Estimated by a model fitted to DFT

monoclinic HfO2 (space group P21/c), O occupying one Hf site and a single Y atom replacing Hf side by side / ML-estimated HSE06 (remark: shallow levels aren't counted) / -2/-3 level, VBM-referenced 3.61 eV
SiC, Cr substituting Si and migrating via a Si vacancy in the -2 charge state, 3C / ML-HSE06 / long-range migration barrier 4.06 eV